ML-r2SCAN+rVV10 with HSE06 band edges gives a ScPt (110) contact on Pd3P2S8 (0001) (remark: this method failed a lab check) an n-type Schottky barrier of 0.66 eV. ML-r2SCAN+rVV10 with HSE06 band edges predicts that an Ag (100) contact on Sc2Te3 (001) (remark: this method failed a lab check) has an n-type Schottky barrier of 0.15 eV. ML-r2SCAN+rVV10 with HSE06 band edges predicts that a NiGe (011) contact on monoclinic HfO2 (11-1) (remark: this method failed a lab check) has an n-type Schottky barrier of 1.77 eV. ML-r2SCAN+rVV10 with HSE06 band edges predicts that an YNi2 (110) contact on CaCd2As2 (0001) (remark: this method failed a lab check) has an n-type Schottky barrier of 0.41 eV. ML-r2SCAN+rVV10 with HSE06 band edges gives Pm-3m MgAu(111) on I4/mmm Sr2TiO4(001) (remark: this method failed a lab check) an n-type Schottky barrier of 0.18 eV. ML-r2SCAN+rVV10 with HSE06 band edges gives a ZrB12 (110) contact on LaAsTe (001) (remark: this method failed a lab check) an n-type Schottky barrier of 0.10 eV. ML-r2SCAN+rVV10 with HSE06 band edges gives a Zr2Ni (110) contact on ferroelectric orthorhombic HfO2 (100) (remark: this method failed a lab check) an n-type Schottky barrier of 1.40 eV. ML-r2SCAN+rVV10 with HSE06 band edges predicts that a hexagonal C (0001) contact on Ba2ZrO4 (001) (remark: this method failed a lab check) has an n-type Schottky barrier of 3.74 eV. ML-r2SCAN+rVV10 with HSE06 band edges predicts that a β-Co (111) contact on Si3Ge (112) [diamond structure (110)] (remark: this method failed a lab check) has an n-type Schottky barrier of 0.38 eV. ML-r2SCAN+rVV10 with HSE06 band edges gives a NdCd (110) contact on hexagonal MoS2 (0001) (remark: this method failed a lab check; 4f levels left out) an n-type Schottky barrier of 0.46 eV. ML-r2SCAN+rVV10 with HSE06 band edges gives an IrO2 (110) contact on AlInN2 (100) [wurtzite (11-20)], coincidence cell 2 (remark: this method failed a lab check) an n-type Schottky barrier of 1.20 eV. ML-r2SCAN+rVV10 with HSE06 band edges predicts that Pm-3m TbHg(110) on Fm-3m CdF2(111), fit 2 (remark: this method failed a lab check; 4f levels left out) has an n-type Schottky barrier of 0.05 eV. ML-r2SCAN+rVV10 with HSE06 band edges gives a Ta3B2 (100) contact on BeS (110) (remark: this method failed a lab check) an n-type Schottky barrier of 1.42 eV. ML-r2SCAN+rVV10 with HSE06 band edges predicts that a LiTl (110) contact on KSmS2 (0001) (remark: this method failed a lab check; 4f levels left out) has an n-type Schottky barrier of 2.48 eV. ML-r2SCAN+rVV10 with HSE06 band edges predicts that an InTe (110) contact on RbLaSe2 (10-14) (remark: this method failed a lab check) has an n-type Schottky barrier of 1.39 eV. ML-r2SCAN+rVV10 with HSE06 band edges gives a Cu (110) contact on monoclinic Ga2O3 (100), coincidence cell 2 (remark: this method failed a lab check) an n-type Schottky barrier of 0.22 eV.